- Re₃S₄Cl: ML-estimated band gap ~ 1.9 eV
- the magnesium hydride MgH: ML-estimated bulk modulus ~ 45.9 GPa
- Ba₂HoNbTb₀.₀₁₀₈Sm₀.₀₀₇₂O₆.₀₃₆: ML-estimated static dielectric constant ε_s ~ 43
- the cesium lithium lead oxide CsLi₃PbO₄: ML-estimated band gap ~ 2.9 eV
- the praseodymium aluminum cadmium phosphide PrAlCd₃P₄: ML-estimated second-order elastic constant C11 ~ 100 GPa
- Cu₀.₅₉Ga₀.₅₇₅Ge₀.₃₉₉Si₀.₀₂₁S₂: ML-estimated band gap ~ 2.5 eV
- Sr₁₂Mn₄Te₁₅S₂: ML-estimated formation enthalpy ~ -1.63 eV/atom
- Y2Os: ML-estimated hardness ~ 3.59 GPa